Surrogate-model predictions

ML-estimated r2SCAN+rVV10 run on titanium digermanide (010) [Fddd] deposited on scandium dodecaboride (111) [Fm-3m] finished: work of separation = 3.63 J/m²
ML-estimated r2SCAN+rVV10 run on P-6m2 MoP(10-11) on Pnnm PtGe2(010) finished: work of separation = 2.58 J/m²
ML-estimated r2SCAN+rVV10 run on Cr5B3(101) [I4/mcm] deposited on AlInN2(100) [Pmc21] [wurtzite (11-20)] (remark: this method failed a lab check: work of separation) finished: work of separation = 3.19 J/m²
ML-estimated r2SCAN+rVV10 run on Pmmn TaNi3(001) on I4/mcm Hf2Ge(101) finished: work of separation = 4.15 J/m²